Machine-learning estimates, not calculations

compound; theory; remark; work of separation [J/m²]
I-4 Zr3Te(110) on Pm-3m ScRh3(110); ML-estimated r²SCAN+rVV10; -; 5.5
Fm-3m Pb(111) on P6/mmm LaGa2(0001); ML-estimated r²SCAN+rVV10; -; 1.8
Pd2Si (10-10) deposited on Zr (0001); ML-estimated r²SCAN+rVV10; -; 4.1
TmIn3 (111) deposited on PrHg (111); ML-estimated r²SCAN+rVV10; -; 1.9
ScAl3 (100) deposited on HoTe (100); ML-estimated r²SCAN+rVV10; -; 1.3
Cmcm LaRh(001) on Cmcm CaTi2O4(001); ML-estimated r²SCAN+rVV10; -; 1.7
ScB12 (110) deposited on tetragonal MoO2 (100); ML-estimated r²SCAN+rVV10; -; 2.7
Ni (111) bonded to Mo-terminated Mo3Si (001) (A15 structure); ML-estimated r²SCAN+rVV10; this method has passed no lab check, and failed one on pairs that react; 3.9